ML estimates for real and hypothetical materials (not simulated directly).

an ML model of the study of adsorption in HSE06+D4 (starting from r²SCAN's structures) run on Sc4TaC5(31-2) surface (No. 12) finished: ΔE_ads(CO) at the HSE06-D4 level = -2.72 eV